| Compound | Theory | Remark | Electron barrier height [eV] |
|---|---|---|---|
| Pm-3m NdHg(111) on I-42d AgGaS2(101) | ML-r2SCAN+rVV10 with HSE06 band edges | this method failed a lab check; 4f levels left out | 0.4 |